# A fitted model's guesses for possibly hypothetical materials

| Compound | Space group | Method | α_direct at λ = 589 nm [per μm] |
|---|---|---|---|
| K3RhF6 | P-1, #2 | ML-r2SCAN shifted to the HSE06 gap | 0.0 |
| BaZrMoN4 | P2_1/m, #11 | ML-r2SCAN shifted to the HSE06 gap | 0.0 |
| Sc4Hf3O12 | P1 | ML-r2SCAN shifted to the HSE06 gap | 0.0 |
| Rb2CaUS4 | P2/m, #10 | ML-r2SCAN+rVV10 shifted to the HSE06 gap | 0.0 |
| S2Te3O11 | P2_1/c, #14 | ML-r2SCAN shifted to the HSE06 gap | 0.0 |
| SrYAgS3 | Cmcm, #63 | ML-r2SCAN shifted to the HSE06 gap | 0.0 |
| KRbSb2Br2F6 | P2/m, #10 | ML-r2SCAN shifted to the HSE06 gap | 0.0 |
| Cd2BrI3 | Pm, #6 | ML-r2SCAN+rVV10 shifted to the HSE06 gap | 0.0 |
| Dy2NiTcO6 | P21/c | ML-r2SCAN+U shifted to the HSE06 gap | 0.0 |
| KMgVO4 | I-4, #82 | ML-r2SCAN shifted to the HSE06 gap | 0.0 |
| CdZn3Se4 | Pmn21 | ML-r2SCAN+rVV10 shifted to the HSE06 gap | 0.4 |
| C32H22Br2N2O4Pd | P-1 | ML-r2SCAN+rVV10 shifted to the HSE06 gap | 0.0 |
| SnTeO5 | R3m, #160 | ML-r2SCAN shifted to the HSE06 gap | 0.0 |
| Tl2Co2NpS6 | C2/m, #12 | ML-r2SCAN shifted to the HSE06 gap | 12.6 |
| RbAgSbCl6 | C2, #5 | ML-r2SCAN+rVV10 shifted to the HSE06 gap | 2.7 |
| CuAl5S8 | Fmmm, #69 | ML-r2SCAN+rVV10 shifted to the HSE06 gap | 0.0 |